Estimates, from a fitted model

Table. ML-estimated C_33 [GPa].
Gd₂MnGa₄Ge₂ 140
CaIF 21
CrCo 340
Mn₀.₉₈Mg₀.₀₁Ca₀.₀₀₂₅Eu₀.₀₀₇₅CO₃ 130
Ti₀.₉₅Ta₀.₀₅N₁.₉₇ 500
Hf₀.₀₅₃₂Mg₀.₀₅₆Zr₀.₀₀₂₈B₀.₈₈₈N 250
I4/mmm Mn₇Cu₉ 160
Ni₀.₉₉Mn₀.₀₁O₂H₂ 62
Zn₀.₉₈Cd₀.₀₂O₂H₂ 58
SmSn3ClO4 80
RbSbCl₆ 21
MoIr₂ 655